Machine-learning estimates, not calculations

| formula | theory | remark | work of separation [J/m²] |
|---|---|---|---|
| cubic Ir(111) deposited on fluorite-type NiSi₂(111) | estimated r²SCAN+rVV10 | - | 4.38 |
| A15 Cr₃Si(110) deposited on bcc Nb(110) | estimated r²SCAN+rVV10 | - | 5.35 |
| tetragonal NbP(103) deposited on tetragonal Pd₄Se(100) | estimated r²SCAN+rVV10 | - | 3.31 |
| hexagonal TaSi₂(10-11) deposited on trigonal SrZn₂P₂(0001) | estimated r²SCAN+rVV10 | this method failed a lab check: work of separation | 1.54 |
| tetragonal NbPd₃(001) deposited on monoclinic Cu₂SiSe₃(010) | estimated r²SCAN+rVV10 | this method failed a lab check: work of separation | 2.62 |
| tetragonal CoSn₂(101) deposited on bcc Mo(100) | estimated r²SCAN+rVV10 | - | 3.6 |
| tetragonal Bi₂O₂Te(101) deposited on A-type Nd₂O₃(0001) | estimated r²SCAN+rVV10 | - | 0.54 |
| R-3m KYS2(10-14) on Pm-3m BaSnO3(100) | estimated r²SCAN+rVV10 | - | 2.05 |
| cubic PtAl(111) deposited on orthorhombic Pt₂Ge₃(100) | estimated r²SCAN+rVV10 | - | 3.21 |
| orthorhombic Pd₃S(110) deposited on trigonal Ni₂In₃(01-11) | estimated r²SCAN+rVV10 | - | 2.83 |
| Cu(001) in contact with TiO₂(001) (anatase structure) | estimated r²SCAN+rVV10 | this method failed a lab check: a work of adhesion's change between two substrates | 1.12 |
| MAX-phase Zr₂InN(0001) deposited on cubic ZnAl₂O₄(111) | estimated r²SCAN+rVV10 | this method failed a lab check: work of separation | 3.14 |
| C2/m Ni3Sn4(001) on Pm-3m ThRh3(111) | estimated r²SCAN+rVV10 | - | 2.97 |
| trigonal Sc₂C(0001) deposited on tetragonal Sr₂Nb₅O₉(001) | estimated r²SCAN+rVV10 | - | 2.37 |
| Fm-3m TbAs(100) on P6/mmm ThNi2(0001) | estimated r²SCAN+rVV10 | - | 2.51 |
| I41/amd TaBO4(110) on P212121 BaSiO3(001) | estimated r²SCAN+rVV10 | - | 0.88 |